CaCo2WO6 (R3) | ML-r²SCAN | mh 9.2 mₑ
V2Si4O11 (P-1) | ML-r2SCAN+U | mh 20.1 mₑ
Sr2CaF6 (Immm) | ML-r²SCAN | mh 4.4 mₑ
Ba4ZnCdSe2O12 (R-3m) | ML-r²SCAN | mh 2.23 mₑ
CsAlAs2Se3O4 (C2) | ML-r2SCAN+rVV10 | mh 2.00 mₑ
NbLaO3 (P2_1/m) | ML-r2SCAN+U | mh 1.33 mₑ
NdBiO3 (Pnma) | ML-r2SCAN+U | mh 1.65 mₑ
NaTaGd2O6 (R3m) | ML-r²SCAN | mh 3.6 mₑ
BiSbCl6 (C2) | ML-r2SCAN+rVV10 | mh 1.79 mₑ
AgNb6O15F (Amm2) | ML-r²SCAN | mh 5.1 mₑ
AgIn4AlTe8 (P-42m) | ML-r2SCAN+rVV10 | mh 0.78 mₑ
Tl2SnI6 (P-31m) | ML-r2SCAN+rVV10 | mh 0.91 mₑ
LaGaOSe2 (Pca2_1) | ML-r²SCAN | mh 1.04 mₑ
La8Cu7O19 (P-1) | ML-r2SCAN+U | mh 1.84 mₑ
C12H12P2O2 (P2_1/c) | ML-r2SCAN+rVV10 | mh 5.4 mₑ
ZnIn2HgGeN10 (I4_1/a) | ML-r²SCAN | mh 3.03 mₑ
Mg2Lu2O5 (P-1) | ML-r²SCAN | mh 2.68 mₑ
Bi2(O2)F6 (P2_1/c) | ML-r²SCAN | mh 5.1 mₑ
MgZn2Be2Te5 (C2) | ML-r²SCAN | mh 0.57 mₑ
CsAsTe2 (R-3m) | ML-r2SCAN+rVV10 | mh 1.02 mₑ
K3PdHS2O6I2 (Cmc2_1) | ML-r²SCAN | mh 4.4 mₑ
Tl2KAs2Cl9 (P2/c) | ML-r2SCAN+rVV10 | mh 1.63 mₑ
NH5VCr2O7 (P21/m) | ML-r2SCAN+U | mh 9.4 mₑ
Y2AlCrO6 (R3) | ML-r2SCAN+U | mh 6.4 mₑ